These calculated values have been blurred a little, so none is exact.

We consider N on O's site next to Y on Hf's site in monoclinic HfO2 (P21/c), for which the approximate DFT (r2SCAN) relative energy of the most stable configuration found at 4.92 Å separation (q = -2, closest pair set to zero) is -0.17 eV.
When O on C's site next to Ti on Si's site in 4H-SiC (P63mc) is treated with approximate DFT (r2SCAN), the relative energy of the most stable configuration found at 3.61 Å separation (q = +2, closest pair set to zero) is 1.04 eV.
Note that the approximate DFT (r2SCAN) relative energy of the most stable configuration found at 3.91 Å separation (q = 0, closest pair set to zero) for a fluorine-for-oxygen substitution neighboring a nitrogen-for-oxygen substitution (F_O–N_O) in ferroelectric orthorhombic hafnium oxide is about 0.05 eV.
The approximate DFT (r2SCAN) relative energy of the most stable configuration found at 4.31 Å separation (q = 0, closest pair set to zero) for N on O's site next to Ti on In's site in bixbyite In2O3 (Ia-3) is about 0.46 eV.
Turning to F on O's site next to F on O's site in rutile SnO2 (P42/mnm), the approximate DFT (r2SCAN) relative energy of the most stable configuration found at 4.76 Å separation (q = +2, closest pair set to zero) amounts to -0.11 eV.
For the relative energy of the most stable configuration found at 3.85 Å separation (q = 0, closest pair set to zero) of Ga on Al's site next to Ga on Al's site in α-Al2O3 (R-3c), approximate DFT (r2SCAN) yields about 0.24 eV.
For reference, the approximate DFT (r2SCAN) relative energy of the most stable configuration found at 3.73 Å separation (q = -2, closest pair set to zero) for a carbon-for-nitrogen substitution neighboring a magnesium-for-gallium substitution (C_N–Mg_Ga) in hexagonal gallium nitride is about -0.9 eV.
